Estimates, from a fitted model

Table. ML-estimated high-frequency dielectric constant.
BeSnAs2: 10.9
Al0.95In0.05N: 4.27
Te8AuI4Br: 11.9
RbGa(MoO4)2: 3.18
Na2Mg3Fe2Cl14: 3.10
LiDyV4O12 (C2/c): 4.06
Zn0.25Ba0.75Sb2O6: 3.45
I2O7: 3.90
RbCuF3: 2.64
SrTi0.9Co0.1O3: 5.3
ZnSiHgO4: 3.28
trigonal VGaO4 (P3_121, trigonal): 3.41
GaO: 3.95
RbGaSe2: 4.47
Fe3(BiO3)4: 6.6
KGaS2: 4.07
SbP: 23.7
Gd2Mn2W3O11: 5.2
orthorhombic BaSnS3 (Pnma, orthorhombic): 6.7
ScBiTeS2: 12.0
Gd2ZnCd2S6: 6.2
SrSn4(PO4)6: 2.70
Pb0.64Sn0.36S: 16.3
YGeO3: 3.62